tetragonal Zn4OF6 (P42/nmc) by ML-r²SCAN -> total (electronic + ionic) dielectric constant 9.2
monoclinic ErAgW2O8 (C2/m) by ML-r²SCAN -> shear modulus of elasticity 46.7 GPa
orthorhombic copper antimony diselenide (Pnma), Al substitutional on Cu (Al_Cu) by ML-r2SCAN+rVV10 with HSE06 band edges (remark: further charges may be stable) -> transition level ε(+/0) measured from the VBM 1.08 eV
monoclinic SrSb2O4 (C2/m) by ML-r2SCAN+rVV10 (remark: without LO-TO splitting) -> maximum zone-center phonon frequency (no LO-TO splitting) 729 cm-1